Learned estimates of DFT results (not first-principles results).

ML-r2SCAN with hybrid band edges gives Dy0.8Al0.2O1.5 on a Ge substrate (remark: a learned potential made the glass; this method failed a lab check; 4f levels left out) a ΔEc (barrier for electrons) of 2.65 eV.
ML-r2SCAN with hybrid band edges predicts that Sc0.7Al0.3O1.5 on a Ge substrate (remark: a learned potential made the glass; this method failed a lab check) has a ΔEc (barrier for electrons) of 2.83 eV.
ML-r2SCAN with hybrid band edges gives Al0.5Zr0.5O1.5N0.17 on an InGaAs2 substrate (remark: a learned potential made the glass; this method failed a lab check) a ΔEc (barrier for electrons) of 2.51 eV.
ML-r2SCAN with hybrid band edges predicts that B0.8Ta0.2O1.7 on a 4H-SiC substrate (remark: a learned potential made the glass; this method failed a lab check) has a ΔEc (barrier for electrons) of 1.57 eV.